Machine-learning estimates, not calculations

## zinc-blende ZnS, phosphorus substituting for sulfur paired with yttrium substituting for zinc
ML-predicted HSE06 results
Fermi-level-dependent binding energy at the valence band's top: -0.13 eV

## bixbyite Y2O3, Sc-on-Y substitution and Co at an interstitial site side by side
surrogate HSE06 results
energy gain upon Sc_Y(0) + Co_i(0) → Sc_Y–Co_i(0): 0.23 eV

## germanium, nearest-neighbor pair of an O_i interstitial and substitutional Cd on the Ge sublattice
ML-predicted HSE06 results
Fermi-level-dependent binding energy at the valence band's top: 0.1 eV

## o-HfO2 (Pca21), P on Hf's site next to interstitial H
surrogate HSE06 results
remark: shallow levels aren't counted
transition level above valence band (+2/0): 3.41 eV

## β-Si3N4, complex of C at a Si site and a Sn atom occupying a Si site
ML-estimated HSE06 results
remark: shallow levels aren't counted
position of the +1/0 level above the VBM: 0.6 eV

## monoclinic Ga2O3, Re on Ga's site next to interstitial Mn
estimated HSE06 results
remark: shallow levels aren't counted
ε(+5/+4) referenced to the valence band edge: 1.17 eV

## 4H-SiC, one S atom in place of a host C atom with a single Sb atom replacing C as its nearest neighbour
ML-estimated HSE06 results
remark: shallow levels aren't counted
+3/+2 ionization level above the VBM: 2.14 eV

## α-quartz SiO2 (P3221), complex of substitutional nitrogen on the oxygen sublattice and antimony on the silicon site
ML-predicted HSE06 results
binding energy at E_F = the conduction band's bottom: -0.45 eV